Estimated by a model fitted to DFT

compound	functional	remark	result
Ta(110)/C49-type TiSi2(111)	estimated r2SCAN+rVV10	this method has passed no lab check, and failed one on pairs that react	work of interfacial separation per unit area 3.9 J/m^2
CaCl2(110)/PbF2(110) junction	estimated r2SCAN+rVV10	-	interface separation energy 0.5 J/m^2
NbGa3(112)/Sr2Sn(001) junction	estimated r2SCAN+rVV10	this method failed a lab check: work of separation	interface separation energy 1.6 J/m^2
YOF(01-12)/SnS2(0001) junction	estimated r2SCAN+rVV10	-	interface separation energy 0.4 J/m^2
Fm-3m BaS(100) on F-43m LuNiSb(110)	estimated r2SCAN+rVV10	-	interface separation energy 0.8 J/m^2
Sb(0001)/ThO2(111)	estimated r2SCAN+rVV10	this method failed a lab check: a work of adhesion's change between two substrates	work of interfacial separation per unit area 0.3 J/m^2
Cd(10-11)/W5Si3(100) junction	estimated r2SCAN+rVV10	-	interface separation energy 2.1 J/m^2
Cu3Sn(001)/BeO(10-10) junction	estimated r2SCAN+rVV10	this method failed a lab check: work of separation	interface separation energy 0.8 J/m^2
Y(0001)/SnO2(100)	estimated r2SCAN+rVV10	this method failed a lab check: a work of adhesion's change between two substrates	work of interfacial separation per unit area 5.9 J/m^2
R-3m Ba3V2O8(0001) on Fd-3m CoCr2O4(111)	estimated r2SCAN+rVV10	-	interface separation energy 1.1 J/m^2
Cs2TeCl6(100)/trigonal GeO2(01-11) junction	estimated r2SCAN+rVV10	-	interface separation energy 0.4 J/m^2
Sr(111) on ZrO2-ended BaZrO3(001) (cubic perovskite structure)	estimated r2SCAN+rVV10	this method failed a lab check: a work of adhesion's change between two substrates	work of interfacial separation per unit area 1.2 J/m^2
Ir3Ge7(110)/hexagonal C(0001) junction	estimated r2SCAN+rVV10	-	interface separation energy 0.4 J/m^2
Nd(0001)/YI3(0001) junction	estimated r2SCAN+rVV10	this method failed a lab check: work of separation	interface separation energy 0.6 J/m^2
PdSe2(001)/CrN(100) junction	estimated r2SCAN+rVV10	-	interface separation energy 1 J/m^2
Er(0001)/Nb2C(201) junction	estimated r2SCAN+rVV10	-	interface separation energy 3.7 J/m^2
BaAg2(011)/Ba2MgWO6(111) junction	estimated r2SCAN+rVV10	this method failed a lab check: work of separation	interface separation energy 1.4 J/m^2
TiAl(101) on MgF2(101) (rutile structure)	estimated r2SCAN+rVV10	this method failed a lab check: a work of adhesion's change between two substrates	work of interfacial separation per unit area 0.6 J/m^2
Sb2Te(0001)/Ba3V2O8(0001) junction	estimated r2SCAN+rVV10	this method failed a lab check: work of separation	interface separation energy 0.2 J/m^2
Pm-3m AuZn(111) on P63/mmc Ti2AlN(0001)	estimated r2SCAN+rVV10	-	interface separation energy 3.8 J/m^2
LuN(100)/Ca3Ti2O7(100) junction	estimated r2SCAN+rVV10	-	interface separation energy 1 J/m^2
Pm-3m LaPb3(100) on P63/mmc LiNbO2(0001)	estimated r2SCAN+rVV10	this method failed a lab check: work of separation	interface separation energy 0.8 J/m^2
ThGe(100)/CoGe(001) junction	estimated r2SCAN+rVV10	-	interface separation energy 2.9 J/m^2
P6/mmm CoSn(0001) on Pm-3m TbMg(100)	estimated r2SCAN+rVV10	-	interface separation energy 3.4 J/m^2